Machine-learning estimates for possibly hypothetical materials (not first-principles results).

orthorhombic Sn₄CuCo₂ScZr₂ (space group Cmcm) by ML-r2SCAN => spectral width of the hyperbolic regime 0.000 eV
tetragonal MoRb₂Br₂F₄ (space group I4/mmm) by ML-r²SCAN+rVV10 shifted to the HSE06 gap => photon energy at which the direct absorption coefficient reaches 10 μm⁻¹ 4.90 eV
monoclinic Rb₂CAsPO₇ (space group P2₁/m) by ML-r²SCAN+SOC => conduction-band spin-splitting coefficient α 0.0000 eV Å
tetragonal In₄Au₃Hf (space group P4/mmm) by ML-r2SCAN => mean imaginary part of the interband dielectric function from 800 to 2500 nm 47.9